crystal	symmetry	functional	transverse sound speed [km/s]
monoclinic Ru$_2$Mn$_2$O$_7$	C2/m	ML-r²SCAN+U	3.10
orthorhombic Bi$_2$Sr$_6$SbP	Fdd2	ML-r²SCAN+rVV10	1.87
cubic FeIn$_6$GeS$_8$	F-43m	ML-DFT-r2SCAN	2.10
Cd16Si3Se13S9	P1	ML-r²SCAN+rVV10	1.78
cubic Ni$_{21}$Ce$_2$B$_6$	Fm-3m	ML-DFT-r2SCAN	2.92
rhombohedral Ca$_3$Sr$_5$S$_8$	R-3m	ML-r²SCAN+rVV10	3.41
tetragonal Al$_3$Pt$_2$Ni	P4/mmm	ML-DFT-r2SCAN	2.22
trigonal InNbMgC	P-3m1	ML-DFT-r2SCAN	3.22
tetragonal AgZn$_3$MgO$_6$	I4/mmm	ML-DFT-r2SCAN	2.94
In3Pt2Au	Cmmm	ML-DFT-r2SCAN	1.31
monoclinic Mo$_2$Cu$_5$Co$_5$Ga$_8$	C2/c	ML-DFT-r2SCAN	2.86
tetragonal Co$_2$Zr$_3$	P4/mbm	ML-DFT-r2SCAN	2.08
tetragonal Sc$_2$Ti$_2$P$_2$N	I4/mmm	ML-DFT-r2SCAN	4.45
monoclinic ZnPd$_5$La$_4$	C2/m	ML-DFT-r2SCAN	1.56
tetragonal K$_2$CeP$_2$O$_8$	I4$_1$/amd	ML-DFT-r2SCAN	2.89
tetragonal CuSbAs$_2$	I-42d	ML-DFT-r2SCAN	2.29
tetragonal VCaSi$_4$O$_{10}$	P4/ncc	ML-r²SCAN+U	3.84
triclinic V$_2$MnTeO$_7$	P-1	ML-r²SCAN+U	2.81
hexagonal VScCP	P6$_3$mc	ML-DFT-r2SCAN	5.04
BeSnAsP	P3121	ML-DFT-r2SCAN	3.31
Sr2SnMg9	R-3m	ML-DFT-r2SCAN	2.83
Ni3S4	Fd-3m	ML-DFT-r2SCAN	3.25
rhombohedral Fe$_3$In$_7$SbSe$_{13}$	R32	ML-DFT-r2SCAN	1.65
orthorhombic PuCuBaS$_3$	Cmcm	ML-DFT-r2SCAN	2.22